Estimates, from a fitted model

# ML-estimated shear modulus [GPa]; ML-estimated Debye temperature [K]
Mg$_{1.96}$In$_{0.04}$Ge: 44.5 462
Be$_{2}$Si$_{0.79}$Sn$_{0.16}$Ge$_{0.04}$Sb$_{0.01}$: 90 763
Ti3AlSi2: 93 615
Ti$_{3}$Al$_{1.08}$Ge$_{0.02}$C$_{1.8}$: 123 739
CrTa2S2: 70 305
NiFeCd$_{2}$P$_{8}$: 63 446
Mg$_{3}$In$_{0.995}$Bi$_{0.796}$I$_{0.199}$S$_{0.01}$ (P-3m1): 18.3 216
NbSn: 65 304
Br13Gd3Hg2: 8.4 121
MoN$_{2}$ (P4$_{2}$/mnm): 167 720
Cu$_{2}$SiO$_{4}$ (Pnma): 52 482
CdFe2Ta2(PO4)6: 45.2 448
Pr6WO12: 58 377
Ca2Nb2Ni2O9: 67 507
TiSiO$_{4}$: 89 727
GaGe$_{3}$N$_{5}$: 97 583